# Estimates from a network trained on simulations

Hf3Mo [P4/mmm], (001) surface; ML-r2SCAN; surface energy 1.54 J/m2
AlZn₂V₂ [#15], (010)-oriented surface; ML-r2SCAN; surface energy 1.76 J/m2
PdRh₅Mg₆ [#65], (100)-oriented surface; ML-r2SCAN; surface energy 1.70 J/m2
WTa₃La₂TlCaO₁₂ [#2], (001)-oriented surface; ML-r2SCAN; surface energy 0.65 J/m2
dipotassium pentasulfide [#19], (011)-oriented surface; ML-r²SCAN+rVV10; surface energy 0.25 J/m2
Ag3B2OsPd3Rh18 [P4/nmm], (101) surface; ML-r2SCAN; surface energy 2.01 J/m2
ZnBeO2 [Pmc21], (010) surface; ML-r2SCAN; surface energy 1.10 J/m2
Pt₂Co₂Zn₃V₃ [#156], (112̄0)-oriented surface; ML-r2SCAN; surface energy 1.95 J/m2
IrPd7 [Fm-3m], (111) surface; ML-r2SCAN; surface energy 1.59 J/m2
Rb2PdBr4 [P4/mmm], (111) surface; ML-r²SCAN+rVV10; surface energy 0.22 J/m2
OsTcTaGe [#85], (001)-oriented surface; ML-r²SCAN+rVV10; surface energy 2.77 J/m2
YMn3ZnGaCu [P63/mmc], (10-12) surface; ML-r2SCAN; surface energy 1.46 J/m2